monoclinic C₃SnO₈ in C2/m by ML-DFT (r2SCAN) => directionally averaged lattice thermal conductivity κ_l at 300 K for a monoisotopic composition (Peierls–Boltzmann equation, r2SCAN) 3 W m-1 K-1
R3̄m LiRhO₂(0001)/F4̄3m InP(110) interface by ML-r2SCAN+rVV10 with HSE06 band edges => valence band offset E_v(LiRhO₂) − E_v(InP) 0.1 eV
monoclinic Ga₃O₄ in C2/m by ML-DFT (r2SCAN) => hole mass 2.0 m_0
tetragonal C₂₆H₂₈O₂S₄ in I4/mcm by ML-r2SCAN+rVV10 => formation enthalpy -0.1 eV/atom